Machine-learning estimates, not calculations

When the Sb–In complex (Sb_Si–In_Si) in zinc-blende Si0.5Ge0.5 (F-43m) (modeled as an ordered alloy) is calculated with ML-HSE, the binding energy of the complex for In_Si′ + Sb_Si^• -> (In_Si–Sb_Si)^× (> 0 is attractive) is 0.2 eV.
When Ti on Ga's site next to a vacancy of Ga in InGaZnO4 (P2/m) (an ordered alloy) is calculated with ML-predicted HSE, the binding energy of the complex for neutral pair from neutral constituents (> 0 is attractive) is 2.03 eV.
We ran estimated HSE on the N–Be complex (N_i–Be_i) in GaN and found that its binding energy of the complex for Be_i^•• + N_i^× -> (Be_i–N_i)^•• (> 0 is attractive) is 1.01 eV.
We ran estimated HSE on Be on B's site next to Cu on B's site in hexagonal BN and found that its binding energy of the complex for Be_B′ + Cu_B^× -> (Be_B–Cu_B)′ (> 0 is attractive) is 0.66 eV.
We ran ML-HSE on the Be–Ga complex (Be_i–Ga_Zn) in ZnO and found that its binding energy of the complex for Ga_Zn^• + Be_i^•• -> (Ga_Zn–Be_i)^••• (> 0 is attractive) is -1.09 eV.
We ran ML-HSE on the Sc–Al complex (Sc_Ga–Al_Ga) in monoclinic Ga2O3 and found that its binding energy of the complex for neutral pair from neutral constituents (> 0 is attractive) is 0.02 eV.
We ran ML-predicted HSE on the Na–Fe complex (Na_i–Fe_i) in monoclinic HfO2 and found that its binding energy of the complex for Fe_i^•• + Na_i^• -> (Fe_i–Na_i)^••• (> 0 is attractive) is -0.24 eV.
When the K–Si complex (K_i–Si_Y) in cubic Y2O3 is calculated with ML-predicted HSE, the binding energy of the complex for Si_Y^• + K_i^• -> (Si_Y–K_i)^•• (> 0 is attractive) is 0.41 eV.
We ran estimated HSE on the S–Nb complex (S_Sb–Nb_Ga) in GaSb and found that its binding energy of the complex for neutral pair from neutral constituents (> 0 is attractive) is 0.35 eV.
We ran ML-HSE on the K–Y complex (K_i–Y_Si) in Si and found that its binding energy of the complex for neutral pair from neutral constituents (> 0 is attractive) is 1.39 eV.
We ran ML-estimated HSE on the H–Se complex (H_i–Se_O) in tetragonal rutile SnO2 and found that its binding energy of the complex for Fermi energy at the conduction band edge (> 0 is attractive) is 0.15 eV.
When interstitial C next to interstitial O in C (Fd-3m) is calculated with ML-HSE, the binding energy of the complex for C_i^× + O_i^× -> (C_i–O_i)^× (> 0 is attractive) is 3.45 eV.